Output of a DFT surrogate for materials that may not exist (not calculations)

At the ML-r²SCAN level, C$_{9}$H$_{21}$Bi (space group Pc) shows a hole mass (along c) of 2.9 m_e.

According to ML-r²SCAN, V$_{3}$Cr$_{5}$ (space group P4/mmm) has a cohesive energy with spin-orbit coupling of 3.9 eV/atom.